Rough figures, taken from calculations and perturbed at random

germanium, N_Ge with a neighbouring V_Ge [-2], unpaired electrons: 1 by approximate r2SCAN (remark: The search reached its limit of time before it had tried every likely hop, so a lower path is likelier than usual; r2SCAN's barrier changed by +0.30 eV from the smaller supercell to the larger, so it may not be converged in the cell's size; At the lowest form or the saddle a carrier is only weakly bound, and spreads over much of the supercell) -> long-range migration barrier (in all three dimensions) 2.49 eV
hexagonal La2O3, interstitial O by approximate HSE06 (remark: the host may rearrange around O_i(+2)) -> +2/0 level relative to the VBM 0.82 eV
θ-Al2O3, vacancy left by a missing Al atom paired with the Hf_Al substitutional defect at nearest-neighbour distance by approximate HSE06 (remark: v_Al(+2) can rearrange into a lower defect; the host may rearrange around v_Al(+2)) -> binding energy (Fermi level at the valence band's top) -0.88 eV
monoclinic HfO2, Al_Hf substitution paired with a La_Hf substitution by approximate HSE06 (remark: the host may rearrange around Al_Hf–La_Hf(+1); a lower state of Al_Hf–La_Hf(+1) may be missing; the host may rearrange around Al_Hf(+1)) -> fixed-charge binding energy (q = +1) 1.9 eV
3C-SiC in F-43m, complex of boron replacing a carbon atom and boron substituting for silicon by approximate HSE06 -> location of ε(0/-1) above the valence band edge 1.37 eV
bixbyite Sc2O3, -2 state of Hf_Sc with a neighbouring V_Sc by approximate r2SCAN -> hopping barrier for long-range diffusion (in all three dimensions) 3.25 eV
rutile (TiO2), complex of aluminum at a titanium site and a fluorine atom occupying an oxygen site by approximate HSE06 (remark: sensitive to the host's soft mode) -> +1/0 level relative to the VBM 0.33 eV
bixbyite In2O3 in Ia-3, Si_In substitutional defect and Hf occupying one In site on neighbouring sites by approximate HSE06 -> binding energy (positive if they attract) (Fermi level at the host's own trapped hole's level) 0.09 eV
β-Ga2O3, complex of Al substituting for Ga and an interstitial Li atom at nearest-neighbour separation by approximate HSE06 -> Fermi-level-dependent binding energy at the conduction band's bottom 0.2 eV
wurtzite ZnO, aluminum at a zinc site paired with an oxygen vacancy by approximate HSE06 -> +3/+1 level, VBM-referenced 1.1 eV
monoclinic ZrO2, nearest-neighbour configuration of substitutional Ge on the Zr site and an extra O atom between lattice sites by approximate HSE06 -> energy of the +2/+1 transition above the valence band top 0.56 eV
wurtzite AlN, O on N's site by approximate HSE06 -> thermodynamic +1/-1 level above the valence band 5.08 eV